Predictions of a model fitted to DFT for real and hypothetical materials

Compound & Symmetry & Method & Elastic shear modulus [GPa] \\
\hline
Sc2CuZn & No. 225 & ML-r2SCAN & 46 \\